Predictions of a model fitted to DFT for known or invented materials (not calculations).

We ran ML-r2SCAN+rVV10 on Ti2N (101) covered by Al3Sc (111) (remark: this method failed a lab check) and found that its work of separation is 2.66 J/m².
When Pt(111) on YAlO3(100) (orthorhombic perovskite structure) is calculated with ML-r2SCAN+rVV10 (remark: this method failed a lab check), the work of separation is 1.41 J/m².
When ZrO2-terminated BaZrO3 (001) covered by Ce (111) is calculated with ML-r2SCAN+rVV10 (remark: this method failed a lab check), the work of separation is 1.53 J/m².
We ran ML-r2SCAN+rVV10 on MgF2 (110) covered by Pd (001) (remark: this method failed a lab check) and found that its work of separation is 0.64 J/m².
We ran ML-r2SCAN+rVV10 on CuPd(110) on Si3N4(10−10) (α-silicon nitride structure) (remark: this method failed a lab check) and found that its work of separation is 2.28 J/m².
When Sc(0001) on SrVO3(110) (cubic perovskite structure) is calculated with ML-r2SCAN+rVV10 (remark: this method failed a lab check), the work of separation is 3.58 J/m².
We ran ML-r2SCAN+rVV10 on WO2 (100) covered by Au (001) (remark: this method failed a lab check) and found that its work of separation is 1.32 J/m².
When TeO2 (100) covered by Y (0001) is calculated with ML-r2SCAN+rVV10 (remark: this method failed a lab check), the work of separation is 5.33 J/m².
We ran ML-r2SCAN+rVV10 on YF3 (001) covered by Pt3Sn (111) (remark: this method failed a lab check) and found that its work of separation is 0.65 J/m².
We ran ML-r2SCAN+rVV10 on rutile-type TiO2 (100) covered by AgMg (110) (remark: this method failed a lab check) and found that its work of separation is 1.13 J/m².
We ran ML-r2SCAN+rVV10 on Na(110) on VSi-ended V3Si(001) (A15 structure) (remark: this method failed a lab check) and found that its work of separation is 1.32 J/m².
When Y2Si2O7 (111) covered by AgMg (110) is calculated with ML-r2SCAN+rVV10 (remark: this method failed a lab check), the work of separation is 0.89 J/m².
We ran ML-r2SCAN+rVV10 on CaSnO3 (001) covered by Au (001) (remark: this method failed a lab check) and found that its work of separation is 1.02 J/m².
We ran ML-r2SCAN+rVV10 on MgO (001) covered by Mo (110) (remark: this method failed a lab check) and found that its work of separation is 0.93 J/m².
When diamond-type C (110) covered by CuAu (101) is calculated with ML-r2SCAN+rVV10 (remark: this method failed a lab check), the work of separation is 2.62 J/m².
We ran ML-r2SCAN+rVV10 on NbB (010) covered by Cu3Au (111) (remark: this method failed a lab check) and found that its work of separation is 3.63 J/m².
We ran ML-r2SCAN+rVV10 on WO3 (−101) covered by Cd (0001) (remark: this method failed a lab check) and found that its work of separation is 0.56 J/m².
When PbWO4 (101) covered by Ga (010) is calculated with ML-r2SCAN+rVV10 (remark: this method failed a lab check), the work of separation is 0.50 J/m².
We ran ML-r2SCAN+rVV10 on Zn(0001) on WO2(111) (tugarinovite structure) (remark: this method failed a lab check) and found that its work of separation is 1.03 J/m².
We ran ML-r2SCAN+rVV10 on Sb2O3 (100) covered by Ta (110) (remark: this method failed a lab check) and found that its work of separation is 1.31 J/m².
When Co(0001) on MgF2(101) (rutile structure) is calculated with ML-r2SCAN+rVV10 (remark: this method failed a lab check), the work of separation is 0.57 J/m².
We ran ML-r2SCAN+rVV10 on LaB6 (111) covered by CoAl (110) (remark: this method failed a lab check) and found that its work of separation is 2.32 J/m².
We ran ML-r2SCAN+rVV10 on LaScO3 (010) covered by AgMg (110) (remark: this method failed a lab check) and found that its work of separation is 1.56 J/m².
We ran ML-r2SCAN+rVV10 on Rh(111) on Al-ended AlB2(10−14) (aluminium diboride structure) (remark: this method failed a lab check) and found that its work of separation is 4.15 J/m².